Estimates for ideal, clean interfaces

We ran surrogate r²SCAN+rVV10 on a rhombohedral NaRhO2(0001)/hexagonal K3Sb(10-10) junction and found that its ideal work of separation (W_sep) is 1 J/m^2.
When the TiAl-ended Ti3AlC(111) (antiperovskite structure)–Pd(111) interface is calculated with surrogate r²SCAN+rVV10 (remark: this method has passed no lab check, and failed one on pairs that react), the separation work is 5.3 J/m^2.
We ran surrogate r²SCAN+rVV10 on a L12 ThRh3(110)/orthorhombic SrSnO3(010) junction (remark: this method failed a lab check: work of separation) and found that its ideal work of separation (W_sep) is 2.8 J/m^2.
We ran surrogate r²SCAN+rVV10 on a cubic SrO(100)/cuprite Cu2O(110) junction and found that its ideal work of separation (W_sep) is 1.6 J/m^2.
We ran surrogate r²SCAN+rVV10 on a bcc Cr(111)/monoclinic CuAl(001) junction and found that its ideal work of separation (W_sep) is 3.3 J/m^2.
We ran surrogate r²SCAN+rVV10 on a tetragonal ZrAl3(001)/rock-salt LiI(100) junction (remark: this method failed a lab check: work of separation) and found that its ideal work of separation (W_sep) is 0.3 J/m^2.
When a hexagonal Ru2B3(10-10)/rhombohedral KLaS2(10-14) junction is calculated with surrogate r²SCAN+rVV10 (remark: this method failed a lab check: work of separation), the ideal work of separation (W_sep) is 1.3 J/m^2.
We ran surrogate r²SCAN+rVV10 on P6/mmm ZrB2(11-20) on Pnma CaTiO3(010) (remark: this method failed a lab check: work of separation) and found that its ideal work of separation (W_sep) is 2.3 J/m^2.
When Rh(001) on MoN(10−10) (δ-MoN structure) is calculated with surrogate r²SCAN+rVV10 (remark: this method has passed no lab check, and failed one on pairs that react), the separation work is 3.8 J/m^2.
When the Mo2C(110) (ζ-Fe2N structure)–Pb(111) interface is calculated with surrogate r²SCAN+rVV10 (remark: this method has passed no lab check, and failed one on pairs that react), the separation work is 2.3 J/m^2.
When a perovskite Ti3AlC(100)/α-GaGeTe(0001) junction is calculated with surrogate r²SCAN+rVV10 (remark: this method failed a lab check: work of separation), the ideal work of separation (W_sep) is 1 J/m^2.
When a monoclinic Ta6S(001)/orthorhombic Si2N2O(100) junction is calculated with surrogate r²SCAN+rVV10 (remark: this method failed a lab check: work of separation), the ideal work of separation (W_sep) is 3.6 J/m^2.